Estimates for ideal, clean interfaces

{"formula": "Fm-3m Co2MnSi(110) on P-4m2 Si3Ge(112) [diamond structure (110)]", "xc": "ML-r2SCAN+rVV10", "remark": "this method failed a lab check: work of separation", "work of separation per unit area [J/m²]": 3.32}
{"formula": "P42/mnm Ti2N(111) on I4/mmm Cs2HgO2(110)", "xc": "ML-r2SCAN+rVV10", "remark": "this method failed a lab check: work of separation", "work of separation per unit area [J/m²]": 3.17}
{"formula": "tetragonal Gd₂BiO₂ (103) on tetragonal Zr₂Si (101)", "xc": "ML-r2SCAN+rVV10", "work of separation per unit area [J/m²]": 2.16}
{"formula": "Al (001) in contact with Hf-terminated aluminium diboride-type HfB₂ (0001)", "xc": "ML-r2SCAN+rVV10", "remark": "this method has passed no lab check, and failed one on pairs that react", "interface separation energy [J/m²]": 4.04}
{"formula": "orthorhombic CaTi₂O₄ (010) on trigonal Ta₂C (10-10)", "xc": "ML-r2SCAN+rVV10", "work of separation per unit area [J/m²]": 4.05}
{"formula": "Au (111) in contact with C49-type ZrSi₂ (001)", "xc": "ML-r2SCAN+rVV10", "remark": "this method has passed no lab check, and failed one on pairs that react", "interface separation energy [J/m²]": 2.52}
{"formula": "Co(0001) on NiGe(011) (MnP structure)", "xc": "ML-r2SCAN+rVV10", "remark": "this method has passed no lab check, and failed one on pairs that react", "interface separation energy [J/m²]": 2.96}
{"formula": "monoclinic Ga₂O₃ (100) on tetragonal ZnSnP₂ (101)", "xc": "ML-r2SCAN+rVV10", "work of separation per unit area [J/m²]": 0.57}
{"formula": "hexagonal ZnO (10-10) on trigonal BeF₂ (10-10)", "xc": "ML-r2SCAN+rVV10", "work of separation per unit area [J/m²]": 1.68}
{"formula": "cubic HoHg (100) on tetragonal Zr₃Ge (100)", "xc": "ML-r2SCAN+rVV10", "work of separation per unit area [J/m²]": 2.93}
{"formula": "orthorhombic V₂C (111) on orthorhombic TiB (001)", "xc": "ML-r2SCAN+rVV10", "work of separation per unit area [J/m²]": 5.45}
{"formula": "Sr(111) on TaN-ended Ta2N(10−11) (ε-Fe2N structure)", "xc": "ML-r2SCAN+rVV10", "remark": "this method has passed no lab check, and failed one on pairs that react", "interface separation energy [J/m²]": 1.74}
{"formula": "Fm-3m YH2(111) on R3m Ga3PO7(11-20)", "xc": "ML-r2SCAN+rVV10", "remark": "this method failed a lab check: work of separation", "work of separation per unit area [J/m²]": 2.57}
{"formula": "orthorhombic ZrGe (010) on tetragonal Sr₄P₂O (110)", "xc": "ML-r2SCAN+rVV10", "remark": "this method failed a lab check: work of separation", "work of separation per unit area [J/m²]": 1.49}
{"formula": "cubic ScRh₃ (110) on cubic Na (100)", "xc": "ML-r2SCAN+rVV10", "work of separation per unit area [J/m²]": 1.63}
{"formula": "rhombohedral PdCoO₂ (01-15) on cubic GaSb (111)A", "xc": "ML-r2SCAN+rVV10", "remark": "this method failed a lab check: work of separation", "work of separation per unit area [J/m²]": 2.14}